Compound  Functional  Remark  Hole barrier from the first layer into the second [eV]
CdS0.9375Se0.0625/MgSe on In0.5Ga0.5As(001)  ML-HSE06 + SOC  this method failed a lab check  0.3
Ge0.1875Si0.8125/Ge0.28125Si0.71875 heterojunction, pseudomorphic on Ge(001)  ML-HSE06 + SOC  this method failed a lab check  0.0
Ga0.875Al0.125As/In0.1875Ga0.8125As0.8125P0.1875 heterojunction, pseudomorphic on In0.25Al0.75As(001)  ML-HSE06 + SOC  this method failed a lab check  0.0
In0.125Ga0.875As/GaAs0.5625Sb0.4375 on In0.375Al0.625As(001)  ML-HSE06 + SOC  this method failed a lab check  -0.3
In0.4375Al0.1875Ga0.375As/AlSb heterojunction, pseudomorphic on GaSb(001)  ML-HSE06 + SOC  this method failed a lab check  -0.1
AlAs/Al0.8125Ga0.1875P on GaAs(001)  ML-HSE06 + SOC  this method failed a lab check  0.2
Ga0.6875In0.3125As/Ga0.75In0.25As heterojunction, pseudomorphic on AlAs0.3125P0.6875(001)  ML-HSE06 + SOC  this method failed a lab check  0.0
Al0.3125Ga0.6875As0.8125Sb0.1875/Al0.25Ga0.75As0.8125Sb0.1875 heterojunction, pseudomorphic on AlAs0.6875P0.3125(001)  ML-HSE06 + SOC  this method failed a lab check  0.0
Hg0.375Zn0.625S/MgS0.8125Se0.1875 on ZnSe(110)  ML-HSE06 + SOC  this method failed a lab check  0.9
AlAs0.1875P0.8125/Al0.25Ga0.75As0.1875P0.8125 on GaAs0.5625P0.4375(001)  ML-HSE06 + SOC  this method failed a lab check  -0.5
Al0.1875Ga0.8125N/In0.375Ga0.625N on GaN(0001)  ML-HSE06 + SOC  this method failed a lab check  -0.5
Al0.75Ga0.25As0.625Sb0.375/In0.5Ga0.5As0.6875P0.3125 heterojunction, pseudomorphic on InP(001)  ML-HSE06 + SOC  this method failed a lab check  0.1
MgTe0.8125Se0.1875/Mg0.5Cd0.5Te heterojunction, pseudomorphic on In0.0625Ga0.9375Sb(001)  ML-HSE06 + SOC  this method failed a lab check  -0.5
Ga0.625In0.375As/In0.5Al0.375Ga0.125P heterojunction, pseudomorphic on AlP(001)  ML-HSE06 + SOC  this method failed a lab check  0.9
GaSb/CdTe0.3125Se0.6875 heterojunction, pseudomorphic on GaAs(110)  ML-HSE06 + SOC  this method failed a lab check  1.1
Si0.09375Ge0.84375Sn0.0625/GaP0.125As0.875 heterojunction, pseudomorphic on Ge(001)  ML-HSE06 + SOC  this method failed a lab check  0.6
Ga0.875Al0.125As/In0.0625Al0.9375As0.1875P0.8125 heterojunction, pseudomorphic on AlAs(110)  ML-HSE06 + SOC  this method failed a lab check  0.7
Ga0.875In0.125As/Al0.0625Ga0.9375As0.1875P0.8125 heterojunction, pseudomorphic on GaAs(001)  ML-HSE06 + SOC  this method failed a lab check  0.3
Ga0.75In0.25N/In0.25Al0.5Ga0.25N heterojunction, pseudomorphic on AlN(0001)  ML-HSE06 + SOC  this method failed a lab check  0.3
AlAs0.5625Sb0.4375/Si0.6875Ge0.3125 on AlAs0.9375P0.0625(001)  ML-HSE06 + SOC  this method failed a lab check  0.0
GaAs/Ge0.8125Si0.1875 heterojunction, pseudomorphic on AlAs0.75P0.25(001)  ML-HSE06 + SOC  this method failed a lab check  -0.4
Hg0.6875Zn0.1875Cd0.125S0.1875Te0.8125/Zn0.4375Cd0.0625Mg0.5Te heterojunction, pseudomorphic on CdTe(001)  ML-HSE06 + SOC  this method failed a lab check  0.5
Ga0.75In0.25As/In0.9375Al0.0625As0.25P0.75 heterojunction, pseudomorphic on InP(001)  ML-HSE06 + SOC  this method failed a lab check  0.4
GaSb0.5As0.5/AlSb0.5625As0.4375 heterojunction, pseudomorphic on GaSb(001)  ML-HSE06 + SOC  this method failed a lab check  0.5